## Ca0.5Pb0.5Zr0.75Sn0.25O3/AgTaO3 on PbHf0.25Sn0.75O3(001)
an ML model of a dielectric-dependent hybrid+SOC results
remark: this method failed a lab check
CBO (AgTaO$_{3}$ − Ca$_{0.5}$Pb$_{0.5}$Zr$_{0.75}$Sn$_{0.25}$O$_{3}$): -1.58 eV

## tetragonal BaZnSbF (P4/nmm, #129), missing barium atom
ML-r2SCAN with HSE06 band edges results
remark: further charges may be stable
E(0/−) - E$_{VBM}$: 0.03 eV

## rhombohedral Ag$_{3}$WAsSe$_{3}$ (R3m, #160), arsenic-on-silver antisite defect, at the chemical potential limit most favorable to the defect
ML-r2SCAN with HSE06 band edges results
remark: further charges may be stable
defect formation energy E^f for a mid-gap Fermi level: 1.54 eV

## Fe2HfSe4 (C2/m), Pd on Fe's site, in the growth that favours it most
ML-r2SCAN+rVV10 with HSE06 band edges results
remark: further charges may be stable
defect formation energy E^f for a mid-gap Fermi level: 0.41 eV

## monoclinic KZr(HPO$_{4}$)(PO$_{4}$) (P2/c, #13)
ML-HSE results
predicted VBM–CBM gap: 6.45 eV

## ScB$_{2}$–InAlAs$_{2}$(110) interface
ML-r²SCAN results
interface energy per unit area: 1.13 J m⁻²

## Pd(111)/ZnGa$_{2}$O$_{4}$(001) (spinel structure) interface
ML-r2SCAN+rVV10 with HSE06 band edges results
Φ$_{Bn}$: 1.69 eV

## Tm3ScS6 (C2/m)
ML-HSE results
optical dielectric constant: 5.67

## melt-quenched amorphous germanium-silicon-antimony-tellurium-selenium (19 at.% Ge, 21 at.% Si, 10 at.% Sb, 39 at.% Te and 11 at.% Se)
ML-r2SCAN+D3 results
remark: a learned potential made the glass
predicted gap without tail states: 1.21 eV

## melt-quenched amorphous Ti-W-Zr-O (cation ratio Ti:W:Zr = 70:23:7)
ML-r2SCAN+rVV10 results
remark: a learned potential made the glass
per-atom formation energy: -3.01 eV per atom

## Sc4Ni2Zn (R-3m)
ML-r²SCAN results
predicted VBM–CBM gap: 0.00 eV

## orthorhombic K$_{2}$CoPd$_{2}$Se$_{4}$ (Fmmm, #69)
ML-r2SCAN+rVV10 results
CBM effective mass: 0.83 m₀

## SnSb2Te4 (Cmcm), (100) surface
ML-GGA-PBEsol results
E$_{vac}$ − E$_{F}$: 4.52 eV

## Ca2SbN3 (Cmc21)
ML-HSE results
static ε$_{r}$: 10.7

## Rh(111)/single-layer ZrNCl junction
ML-r2SCAN+rVV10 with HSE06 band edges results
remark: this method failed a lab check
Φ$_{Bn}$: 0.25 eV

## Ge$_{0.28125}$Si$_{0.71875}$/Ge$_{0.03125}$Si$_{0.96875}$ heterojunction on Si$_{0.75}$Ge$_{0.25}$(001)
ML-HSE06+SOC results
remark: this method failed a lab check
VBO (Si$_{0.71875}$Ge$_{0.28125}$ − Si$_{0.96875}$Ge$_{0.03125}$): 0.16 eV

## SrBiAlO5 (C2/c)
ML-r²SCAN results
E$_{f}$: -2.30 eV per atom

## monoclinic Ge$_{3}$Te$_{2}$O (C2/m, #12)
ML-HSE results
predicted VBM–CBM gap: 0.24 eV

## Mg4V3O7 (C2/m), at 300 K
ML-r2SCAN+U results
isotopically pure κ$_{ph}$: 26.6 W/(m K)

## tetragonal Mg$_{5}$Cu$_{4}$Ag (P4/mmm, #123)
ML-r²SCAN results
bulk resistivity at room temperature: 4.7 micro-ohm cm

## orthorhombic SrCoO$_{2}$ (C222, #21)
ML-r2SCAN+U results
CBM effective mass: 0.80 m₀

## Ba2V2O7 (P-1)
ML-HSE results
optical dielectric constant: 3.29

## P4/nmm HfSiS(001) on I-42d SiO2(101), fit 2
ML-r2SCAN+rVV10 with HSE06 band edges results
remark: this method failed a lab check
Φ$_{Bn}$: 2.89 eV

## monoclinic Mg$_{7}$Al$_{22}$O$_{40}$ (20-1) surface (Cm, #8)
ML-r²SCAN results
surface energy σ: 1.56 J m⁻²